## AgVO2(NO3) [P21/m, #11]
ML-r2SCAN+U and HSE06 results
electronic polarisability: 11.9 Å³ per formula unit

## Mg4MnS5 [I-4]
ML-r2SCAN and r2SCAN+rVV10 results
electronic polarisability: 26.9 Å³ per formula unit

## Y3AgSiSe7 [P63, #173]
ML-r²SCAN results
electronic polarisability: 48.6 Å³ per formula unit

## cadmium tin fluoride (CdSnF6) [Fm-3m, #225]
ML-HSE results
electronic polarisability: 8.1 Å³ per formula unit

## tin manganese oxide (SnMn2O4) [I41/amd, #141]
ML-r2SCAN+U and HSE06 results
electronic polarisability: 10.8 Å³ per formula unit

## potassium neodymium tantalum oxide (KNdTa2O7) [P4/mmm, #123]
ML-HSE results
electronic polarisability: 18.2 Å³ per formula unit

## Pb2CuO2Cl2 [I4/mmm, #139]
ML-HSE results
electronic polarisability: 18.1 Å³ per formula unit

## aluminum titanium oxide (Al15Ti4O24) [P-3m1, #164]
ML-HSE results
electronic polarisability: 47.8 Å³ per formula unit

## Rb6VCl8 [Fm-3m]
ML-HSE results
electronic polarisability: 37.2 Å³ per formula unit

## Ba3Fe3NbGe2O14 [P321, #150]
ML-HSE results
electronic polarisability: 39.0 Å³ per formula unit

## zinc copper oxide (Zn2CuO3) [Immm, #71]
ML-PBEsol+U results
electronic polarisability: 8.6 Å³ per formula unit

## La2Ag2Se3S [Cm, #8]
ML-r²SCAN results
electronic polarisability: 33.6 Å³ per formula unit